Surrogate-model predictions

Task: estimate the estimated HSE06 result for the 1NN complex of Mg on the Hf sublattice with one B atom in place of a host Hf atom in monoclinic HfO2 in P21/c.
Answer: binding energy (positive if they attract) (B_Hf(-2) + Mg_Hf(-2) → B_Hf–Mg_Hf(-4)) -0.4 eV

Q: What does estimated HSE06 give for the O_Si-Sn_Si pair in zircon, ZrSiO4?
A: The binding energy (positive if they attract) (O_Si(+1) + Sn_Si(0) → O_Si–Sn_Si(+1)) is 0.34 eV.

Q: What does ML-predicted HSE06 give for a Co_i interstitial next to a Na_i interstitial in hafnon, HfSiO4 (remark: shallow levels aren't counted)?
A: The (+2/+1) level measured from the valence band maximum is 5.12 eV.

Task: estimate the surrogate HSE06 result for the 1NN complex of the Se_N substitutional defect with one Ag atom in place of a host Al atom in 2H-AlN.
Answer: binding energy at E_F = the conduction band's bottom 1.43 eV

Q: What does ML-HSE06 give for an interstitial Cu atom paired with a vacancy on the O sublattice at nearest-neighbour distance in quartz-type GeO2?
A: The reaction energy gain for v_O(+2) + Cu_i(+1) → v_O–Cu_i(+3) is -0.78 eV.

Task: estimate the ML-HSE06 result for Mn on Al's site next to Mn on Al's site in corundum (Al2O3) (remark: shallow levels aren't counted).
Answer: thermodynamic -2/-3 level above the valence band 7.99 eV

Q: What does estimated HSE06 give for one Mo atom in place of a host Zr atom in the first coordination shell of an empty Zr lattice site in monoclinic ZrO2?
A: The binding energy for E_F pinned at the host's own trapped hole's level is 0.14 eV.

Task: estimate the ML-estimated HSE06 result for B at a site normally held by C with Cl occupying one C site as its nearest neighbour in 3C-SiC in F-43m.
Answer: equilibrium binding energy at the conduction band's bottom 0.81 eV

Task: estimate the ML-estimated HSE06 result for N on Si's site next to Y on Si's site in zinc-blende SiGe (an ordered alloy) (remark: shallow levels aren't counted).
Answer: transition level above valence band (-1/-2) 0.96 eV

Task: estimate the ML-predicted HSE06 result for the P_B-Ti_B pair in bulk hexagonal BN.
Answer: defect-pair binding energy for P_B(+2) + Ti_B(+1) → P_B–Ti_B(+3) -1.49 eV

Task: estimate the ML-estimated HSE06 result for a Na_Ti substitution paired with sodium on the titanium site in anatase TiO2 in I41/amd (remark: shallow levels aren't counted).
Answer: E(0/-1) − E_VBM 1.19 eV

Task: estimate the ML-predicted HSE06 result for a complex of S occupying one Si site and one Ag atom in place of a host Si atom at nearest-neighbour separation in diamond cubic Si in Fd-3m (remark: shallow levels aren't counted).
Answer: E(0/-1) − E_VBM 0.94 eV

Q: What does ML-estimated HSE06 give for the 1NN complex of a single Si atom replacing Ge with the Cl-on-Ge substitution in diamond-cubic Ge?
A: The binding energy for all-neutral constituents is 0.27 eV.

Q: What does surrogate HSE06 give for B at an Al site next to Nb substituting for Al in rhombohedral perovskite LaAlO3 (remark: shallow levels aren't counted)?
A: The +3/+2 ionization level above the VBM is 0.25 eV.

Q: What does ML-predicted HSE06 give for the N_O-Zn_Si complex in alpha-quartz SiO2 in P3221 (remark: shallow levels aren't counted)?
A: The transition level above valence band (+1/0) is 1.9 eV.

Q: What does ML-HSE06 give for the nearest-neighbour configuration of one Se atom in place of a host O atom and one La atom in place of a host In atom in bixbyite In2O3 in Ia-3?
A: The neutral binding energy is -0.08 eV.

Q: What does ML-HSE06 give for Te occupying one F site as a nearest neighbour of one H atom in an interstitial position in fluorite CaF2?
A: The reaction energy gain for Te_F(+5) + H_i(+1) → Te_F–H_i(+6) is -1.35 eV.

Q: What does estimated r2SCAN give for interstitial Mo atoms carrying total charge +2 in zinc-blende ZnTe?
A: The hopping barrier for long-range diffusion is 1.04 eV.

Task: estimate the ML-estimated HSE06 result for Sc on Hf's site next to Y on Hf's site in HfZrO4 in Pc (an ordered alloy) (remark: shallow levels aren't counted).
Answer: transition level for +2/+1 relative to the VBM 0.42 eV

Task: estimate the ML-estimated HSE06 result for a complex of a C vacancy and a Na interstitial in diamond (C) (remark: shallow levels aren't counted).
Answer: location of ε(0/-1) above the valence band edge 2.44 eV

Q: What does ML-predicted HSE06 give for Hf on Zn's site next to Zn on Ga's site in InGaZnO4 in P2/m (an ordered alloy)?
A: The binding energy for E_F pinned at mid-gap is 0.79 eV.

Q: What does ML-HSE06 give for substitutional Mo on the W sublattice beside a C atom occupying a Se site in bulk 2H-WSe2 (remark: shallow levels aren't counted)?
A: The -1/-2 charge-state transition energy above the VBM is 1.33 eV.

Q: What does estimated HSE06 give for the H_i-Ni_i complex in wurtzite ZnO (remark: shallow levels aren't counted)?
A: The ε(+2/+1) referenced to the valence band edge is 1.6 eV.

Q: What does ML-predicted HSE06 give for a complex of W substituting for Ga and the Cd_Ga substitutional defect at nearest-neighbour separation in wurtzite GaN in P63mc?
A: The energy released by the reaction Cd_Ga(-1) + W_Ga(+2) → Cd_Ga–W_Ga(+1) is 1.09 eV.